Estimates, from a fitted model

For each compound: ML-estimated point of fusion [K]; ML-estimated formation energy [eV/atom]; ML-estimated bulk modulus [GPa]; ML-estimated Young modulus [GPa]; ML-estimated average volume per atom [Å³]
Tl<sub>9</sub>BiO<sub>6</sub>: 785 -0.71 26.8 31 22.2
YbPb<sub>2</sub> (No. 194): 1099 -0.50 44.3 54 29.1
Cs<sub>2</sub>NiH<sub>4</sub>: 637 -0.26 12.0 15 22.2
Ca<sub>3</sub>Mo<sub>2</sub>N<sub>6</sub>: 1604 -0.92 94 120 15.01
Tm<sub>26</sub>Ru<sub>8</sub>Dy<sub>9</sub>: 1387 -0.32 63 74 26.4
HfIr: 3069 -0.98 213 160 17.24
HW<sub>7</sub>: 2704 0.06 313 340 14.24
CdMn2 (I4/mmm): 1300 0.04 83 120 16.29
Eu7Sn2 (Cmmm): 1257 -0.53 21.8 37 37.8
Ta<sub>0.96</sub>Rh<sub>1.04</sub>: 2510 -0.50 244 240 15.36
Li<sub>2</sub>ZnF<sub>4</sub>: 945 -2.98 62 72 10.38
Se3Si7 (Cmmm): 1142 -0.23 40.5 66 22.0
NaPtPbF7: 818 -2.09 43.3 44 14.11
CuPd4: 1561 -0.05 180 140 14.25
OsSi<sub>2</sub>: 1932 -0.39 222 300 13.99
Rb<sub>3</sub>Al (No. 225): 422 0.09 4.62 4.1 64.5